Neural-network predictions for possibly hypothetical materials (not first-principles results).

ZrSe8S4 (P21) by ML-DD-r2SCANH -> estimated band gap 2.3 eV
Na3Pm2ErTe6 (C2/m), neutral Te vacancy, Te-rich by ML-r2SCAN+rVV10 -> formation energy 4.3 eV